Rb2YIn5Cl12 (space group Pna21) / ML-r2SCAN+rVV10 / hole mass: 2.62 m_e
Sc5Pt4Ge6 (space group Immm) / ML-r2SCAN meta-GGA / formation energy: -1.03 eV/atom
Na₅AgCl₆ (space group No. 12) / ML-HSE06 hybrid DFT / predicted band gap: 4.94 eV
orthorhombic Rb₂P₃(111)/monoclinic MgMoO₄(110) / ML-r2SCAN+rVV10 (remark: this method failed a lab check) / work of separation: 0.31 J/m²
CoGaGe₂ (space group No. 13) / ML-r2SCAN, quasi-harmonic to first order / mean linear thermal expansion at 300 K by r2SCAN: 13.6 10⁻⁶/K
Be3Bi on amorphous ZrO2 / ML-r2SCAN meta-GGA (remark: a learned potential made the glass) / unrelaxed work of separation: 2.12 J/m²
CaMnAl₃GaPd₄ (space group No. 99) / ML-r2SCAN+rVV10 / formation energy: -0.72 eV/atom
M'-type GdTaO₄(010) covered by monoclinic MgWO₄(010) / ML-r2SCAN+rVV10 with HSE06 band edges (remark: 4f levels left out) / valence offset (film less substrate): 0.01 eV